Estimates for ideal, clean interfaces

{"formula": "P4/nbm BaAl2Te4(100) on R-3m Ca2AsI(10-14)", "xc": "ML-r2SCAN+rVV10", "interface separation energy [J m⁻²]": 0.32}
{"formula": "P6_3/mmc Ta2GaC(0001) on Fm-3m Na2S(111)", "xc": "ML-r2SCAN+rVV10", "remark": "this method failed a lab check: work of separation", "interface separation energy [J m⁻²]": 0.95}
{"formula": "P6_3/mmc K3P(10-10) on I4/mcm Ba3SiO5(110)", "xc": "ML-r2SCAN+rVV10", "interface separation energy [J m⁻²]": 0.89}
{"formula": "Cmcm YGe(001) on Fm-3m Ac(111)", "xc": "ML-r2SCAN+rVV10", "interface separation energy [J m⁻²]": 1.53}
{"formula": "P-3m1 Ti2O(10-10) on P6/mmm YCu5(10-10)", "xc": "ML-r2SCAN+rVV10", "interface separation energy [J m⁻²]": 3.87}
{"formula": "P63/m Ti3Se4(10-10) on Im-3m Mo(100)", "xc": "ML-r2SCAN+rVV10", "interface separation energy [J m⁻²]": 2.44}
{"formula": "R-3m CuRhO2(01-12) on I-42m Cu2CdSnTe4(001)", "xc": "ML-r2SCAN+rVV10", "interface separation energy [J m⁻²]": 0.87}
{"formula": "Cmmm Ta5B6(010) on P6_3/mmc Ru(0001)", "xc": "ML-r2SCAN+rVV10", "interface separation energy [J m⁻²]": 6.67}
{"formula": "P6_3mc ZnO(0001)B on P6_3/mmc Na3P(0001)", "xc": "ML-r2SCAN+rVV10", "interface separation energy [J m⁻²]": 2.04}
{"formula": "Pm-3m AuZn(100) on P6_3/mmc PtSb(10-10)", "xc": "ML-r2SCAN+rVV10", "interface separation energy [J m⁻²]": 1.69}
{"formula": "Pb(001)–B-terminated aluminium diboride-structured ZrB2(0001) interface", "xc": "ML-r2SCAN+rVV10", "remark": "this method has passed no lab check, and failed one on pairs that react", "work of interfacial separation per unit area [J m⁻²]": 2.14}
{"formula": "Fm-3m PbSe(111) on Fm-3m PbF2(111)", "xc": "ML-r2SCAN+rVV10", "interface separation energy [J m⁻²]": 0.34}